According to ML-r2SCAN, Ca₅Ag₄Au(100) surface (I4₁md, #109) has a work function Φ of 2.94 eV.

At the ML-r²SCAN with hybrid band edges level, a GaN channel with an a-Al₀.₉Sc₀.₁O₀.₉₁N₀.₃₉ dielectric (remark: a learned potential made the glass; this method failed a lab check) shows an electron tunneling barrier of 1.93 eV.

According to ML-r²SCAN+rVV10, a-Ge₃₉Si₂₀Te₄₁ (at.%) (remark: a learned potential made the glass) has an E_form of 0.10 eV atom⁻¹.

At the ML-r²SCAN+rVV10 with HSE06 band edges level, a Cr(110) contact to 1L ZrSe₃ (remark: this method failed a lab check) shows a Schottky barrier Φn of 0.09 eV.

At the ML-RPBE level, CuPd₃As₄(011) surface (Pm, #6) shows a RPBE adsorption energy of OH of 0.33 eV.

At the ML-DD-RSH-CAM level, Pd_Sb in SbO(AsO₄) (P2₁2₁2₁, #19) (remark: further charges may be stable) shows a (0/-) acceptor level above the valence band of 3.31 eV.

According to ML-HSE06, a-Ta₂O₅–SiO₂–La₂O₃ (41.5 mol% Ta₂O₅, 51.9 mol% SiO₂, 6.7 mol% La₂O₃) (remark: a learned potential made the glass) has an estimated band gap including tail states of 4.96 eV.

According to ML-r²SCAN+rVV10 with HSE06 band edges, cubic ZrN(100)/trigonal AgScSe₂(0001), fit 2 (remark: this method failed a lab check) has a Schottky barrier Φn of 0.05 eV.

According to ML-r2SCAN, Ta4CuC (P-3m1) has a plasma frequency of 3.77 eV.

At the ML-r²SCAN+rVV10 level, Pm-3m YB6(110) on I-43d Th3P4(100) (remark: this method failed a lab check) shows an interfacial work of separation of 2.04 J/m^2.

According to an ML model of the study of a defect (r²SCAN+rVV10, against HSE06's band edges), P_S in WS₂ (P6₃/mmc, #194) (remark: further charges may be stable) has a defect formation energy (DFE) with EF at the center of the band gap, under defect-favoring growth conditions of 0.45 eV.

According to ML-r²SCAN+rVV10, quasi-harmonic to first order, CaTh₃N₄ (Pm3̄m, #221) has an αV/3 at 300 K (r2SCAN) of 7.1 ppm/°C.

At the ML-r²SCAN+rVV10 with HSE06 band edges level, an Ir(111) contact to 1L GaTe (remark: this method failed a lab check) shows a Schottky barrier Φn of 0.82 eV.

At the ML-r2SCAN level, Mg3CuGa3 (C2/m) shows an estimated bandgap of 0.00 eV.

At the ML-r²SCAN with HSE06's shift level, a-HfO₂–La₂O₃ (95.3 mol% HfO₂, 4.7 mol% La₂O₃) (remark: a learned potential made the glass; this method failed a lab check) shows an estimated optical band gap Eg from the Tauc plot of 5.49 eV.

At the ML-r2SCAN level, the (1-11) surface of SrCaAl2Si2N6 (P1) shows an ionisation energy of 4.20 eV.

At the ML-r²SCAN+U level, Sr16Ta8O31 (P1) shows a CBM effective mass of 1.65 m_0.

At the ML-r2SCAN level, Sc₆VCo₄Ge₃ (R3̄m, #166) shows an estimated bandgap of 0.00 eV.

At the ML-r2SCAN level, ZnAl₂Se₃S (P1, #1) (at 300 K) shows a phonon thermal conductivity of the isotopically pure crystal of 10.4 W/m·K.

At the ML-r2SCAN level, CaPt6Ga4 (P-6m2) shows a plasma frequency of 3.71 eV.

According to ML-r2SCAN, Sc₂In(AsS₄)₃ (Imma, #74) has a K0 of 30.4 GPa.

At the ML-r2SCAN level, Li₂BaP₄O₁₂ (P2₁, #4) shows a hole effective mass of 18.0 m_0.

According to ML-r²SCAN with HSE06 band edges, Be on Ga's site in Ga27As26N (P1) (in the growth that favours it most) (remark: further charges may be stable) has a ΔHf (EF = E_VBM + Eg/2) of 0.08 eV.

At the ML-r²SCAN+rVV10 level, Sc3Se3S (I4132) shows an elastic shear modulus of 45.9 GPa.

According to ML-HSE06, MnAlSiH₁₃C₁₇ (P4/mmm, #123) has an estimated bandgap of 2.99 eV.

According to ML-r2SCAN, Na₆Ca₁₈Sc₅Te₃₅As₃ (Cmm2, #35) has an elastic shear modulus of 17.3 GPa.

At the ML-r²SCAN+rVV10 level, ScSi(110) surface (Cmcm, #63) shows a work function Φ of 2.68 eV.

According to ML-r²SCAN with HSE06 band edges, V_Li in Sr₃Li₄Ge₃H₂Se₁₂ (Cm, #8) (in the growth that favours it most) (remark: further charges may be stable) has a ΔHf (EF = E_VBM + Eg/2) of 0.32 eV.

At the ML-r2SCAN level, RbKN₂O₄ (C2, #5) shows a CBM effective mass of 8.9 m_0.

According to ML-r²SCAN+rVV10, a-ZrO₂–HfO₂–ZnO (72 mol% ZrO₂, 17 mol% HfO₂, 11 mol% ZnO) (remark: a learned potential made the glass) has a material density of 6.27 g/cc.

According to ML-r²SCAN+rVV10 with HSE06 band edges, a cubic AlP(110)/cubic LiAlGe(110) heterostructure has an Ev(AlP) - Ev(LiAlGe) of -1.74 eV.

According to ML-HSE06, RhAsTe(100) surface (P2₁3, #198) (from the bulk band edges) has an ionisation energy of 5.33 eV.